Estimates for ideal, clean interfaces

{"formula": "ZnAl2Te4(100)/TiCoSb(110)", "xc": "ML-r2SCAN+rVV10", "work of separation [J/m²]": 1.01}
{"formula": "ZrGe(001)/Zr2Se(100)", "xc": "ML-r2SCAN+rVV10", "work of separation [J/m²]": 1.72}
{"formula": "TiTe2(0001)/MoP(10-10)", "xc": "ML-r2SCAN+rVV10", "work of separation [J/m²]": 0.57}
{"formula": "TiAlN2(001) [rock salt (100)]/Dy2O3(110)", "xc": "ML-r2SCAN+rVV10", "remark": "this method failed a lab check: work of separation", "work of separation [J/m²]": 1.98}
{"formula": "XeF4(10-2)/cubic CdS(110)", "xc": "ML-r2SCAN+rVV10", "work of separation [J/m²]": 0.57}
{"formula": "Co2MnSn(100)/GdSb(100)", "xc": "ML-r2SCAN+rVV10", "work of separation [J/m²]": 2.84}
{"formula": "CoGe2(110)/Mo3B2(100)", "xc": "ML-r2SCAN+rVV10", "work of separation [J/m²]": 4.85}
{"formula": "Al(110)/CuInTe2(110)", "xc": "ML-r2SCAN+rVV10", "remark": "this method failed a lab check: work of separation", "work of separation [J/m²]": 0.81}